compound & symmetry & system & method & result \\
\hline
Cu3 O3 Sr1 & P1 & - & ML-r²SCAN & mean lattice thermal conductivity with one isotope of each element at 300 K by the Boltzmann equation in r2SCAN 2.47 W/(m K) \\
In5 Li5 S2 Se5 Te3 & P222$_{1}$ & at 300 K & ML-r2SCAN+rVV10 & isotopically pure lattice thermal conductivity 3.3 W/(m K) \\
In3 Rb1 Te5 & R32 & temperature: 300 & ML-r2SCAN+rVV10 & mean lattice thermal conductivity with one isotope of each element at 300 K by the Boltzmann equation in r2SCAN 0.36 W/(m K) \\
Am2 Fr6 O9 Pu1 & Cm & at 300 K & ML-r²SCAN & isotopically pure lattice thermal conductivity 1.19 W/(m K) \\
In3 Na1 Rb2 Te6 & P$\bar{3}$m1 & - & ML-r2SCAN+rVV10 & mean lattice thermal conductivity with one isotope of each element at 300 K by the Boltzmann equation in r2SCAN 0.91 W/(m K) \\
TiGaGe4SbO14 & Cc & temperature: 300 & ML-r2SCAN+rVV10 & mean lattice thermal conductivity with one isotope of each element at 300 K by the Boltzmann equation in r2SCAN 13.0 W/(m K) \\
Nb1 O4 Sb1 & Pc & at 300 K & ML-r²SCAN & isotopically pure lattice thermal conductivity 1.94 W/(m K) \\
Ag2 Be1 Ge1 S4 & I$\bar{4}$2m & - & ML-r²SCAN & mean lattice thermal conductivity with one isotope of each element at 300 K by the Boltzmann equation in r2SCAN 1.51 W/(m K) \\
Mg1 Sb2 Te4 & R$\bar{3}$m & at 300 K & ML-r2SCAN+rVV10 & isotopically pure lattice thermal conductivity 1.52 W/(m K) \\
MgZn4Te5 & P3m1 & at 300 K & ML-r2SCAN+rVV10 & isotopically pure lattice thermal conductivity 11.4 W/(m K) \\
As1 Co1 Ti1 & F$\bar{4}$3m & at 300 K & ML-r²SCAN & isotopically pure lattice thermal conductivity 36 W/(m K) \\
C$_{6}$H$_{15}$SSb & P2 & at 300 K & ML-r2SCAN+rVV10 & isotopically pure lattice thermal conductivity 1.22 W/(m K) \\